Estimates from a network trained on simulations for materials that may not exist (not first-principles results)

With ML-HSE06, we obtain for Be$_{3}$GePbO$_{6}$ (space group R$\bar{3}$m) a predicted SOC-corrected band gap of 4.47 eV.

Calculations on SrZr$_{3}$Sc$_{3}$Ga$_{7}$Pt$_{12}$ (space group P1) with ML-r2SCAN yield a Debye velocity of 2.52 km/s.